Machine-learning estimates, not calculations

I-42d ZnSnSb2(110) on C2/m Ga4GeO8(001) was studied in ML-estimated r2SCAN+rVV10, where its work of separation W_sep equals 0.9 J/m2. a Nb3Te (111)/Sr (0001) stack was studied in ML-estimated r2SCAN+rVV10, where its work of separation W_sep equals 1.7 J/m2. a Sr (001)/Ni2B (101) (CuAl2 type) stack was studied in ML-estimated r2SCAN+rVV10 (remark: this method has passed no lab check, and failed one on pairs that react), where its work of separation W_sep equals 2.3 J/m2. Within ML-estimated r2SCAN+rVV10, a Zr5Si3 (0001)/TbZn (111) stack is found to have a work of separation W_sep of 2.9 J/m2. a HoTe (100)/Ru5Si3 (010) stack was studied in ML-estimated r2SCAN+rVV10, where its work of separation W_sep equals 2.2 J/m2. Within ML-estimated r2SCAN+rVV10, a cubic ZnS (110)/Cu2ZnGeSe4 (001) stack is found to have a work of separation W_sep of 0.5 J/m2. Within ML-estimated r2SCAN+rVV10, a CuAu3 (100)/Zr5Ge3 (10-10) stack is found to have a work of separation W_sep of 3.8 J/m2. a BiI3 (01-12)/Ca3VN3 (010) stack was studied in ML-estimated r2SCAN+rVV10, where its work of separation W_sep equals 0.7 J/m2. Within ML-estimated r2SCAN+rVV10, a LuPd (111)/CuAu3 (111) stack is found to have a work of separation W_sep of 3.2 J/m2. P63/mmc C(0001) on P42/nmc HfO2(001) was studied in ML-estimated r2SCAN+rVV10 (remark: this method failed a lab check: work of separation), where its work of separation W_sep equals 0.3 J/m2. I41/amd YVO4(100) on P-3m1 SrMg2N2(0001) was studied in ML-estimated r2SCAN+rVV10, where its work of separation W_sep equals 0.9 J/m2. a Ta2Ni (110)/CaCd2As2 (10-11) stack was studied in ML-estimated r2SCAN+rVV10 (remark: this method failed a lab check: work of separation), where its work of separation W_sep equals 2.5 J/m2. Within ML-estimated r2SCAN+rVV10, a Cr2AlC (0001)/SrIn2O4 (100) stack (remark: this method failed a lab check: work of separation) is found to have a work of separation W_sep of 3.5 J/m2. a NbO (100)/NdSe (100) stack was studied in ML-estimated r2SCAN+rVV10, where its work of separation W_sep equals 2.4 J/m2. Within ML-estimated r2SCAN+rVV10, a V3Sb (110)/BaZrO3 (110) stack (remark: this method failed a lab check: work of separation) is found to have a work of separation W_sep of 2.4 J/m2. Within ML-estimated r2SCAN+rVV10, a VNi3 (112)/Zr (10-10) stack is found to have a work of separation W_sep of 4.5 J/m2. a Ba2Nb5O9 (001)/RbHoS2 (0001) stack was studied in ML-estimated r2SCAN+rVV10 (remark: this method failed a lab check: work of separation), where its work of separation W_sep equals 0.4 J/m2. a Cu3Au (111)/Sn-terminated SrSnO3 (010) (orthorhombic perovskite type) stack was studied in ML-estimated r2SCAN+rVV10 (remark: this method failed a lab check: a work of adhesion's change between two substrates), where its work of separation W_sep equals 1.5 J/m2. a Bi4Te3 (10-14)/KLaS2 (0001) stack was studied in ML-estimated r2SCAN+rVV10, where its work of separation W_sep equals 0.2 J/m2. C2/m CoGe(001) on Pnnm PtGe2(010) was studied in ML-estimated r2SCAN+rVV10, where its work of separation W_sep equals 2.9 J/m2. R-3c LaAlO3(10-14) on Pnma GdGaO3(001) was studied in ML-estimated r2SCAN+rVV10, where its work of separation W_sep equals 3.7 J/m2. C2/m NbSb2(001) on Fm-3m YB12(100) was studied in ML-estimated r2SCAN+rVV10, where its work of separation W_sep equals 3.5 J/m2. Within ML-estimated r2SCAN+rVV10, AgMg(110) on YF3(001) (β-YF3 structure) (remark: this method failed a lab check: a work of adhesion's change between two substrates) is found to have a work of separation W_sep of 0.7 J/m2. a Ti2AlN (0001)/Mg2Si (111) stack was studied in ML-estimated r2SCAN+rVV10 (remark: this method failed a lab check: work of separation), where its work of separation W_sep equals 2.3 J/m2.